Machine-learning estimates, not calculations

* hexagonal lanthanum sesquioxide, complex formed by a substitutional yttrium impurity at the lanthanum site and a substitutional tungsten impurity at the lanthanum site: estimated HSE complex binding energy (energy released on pairing) for neutral defects 0.13 eV
* monoclinic HfO2 (P21/c), C on Hf's site next to interstitial F: ML-estimated HSE (remark: shallow levels aren't counted) ε(−1/−3) − Ev 4.48 eV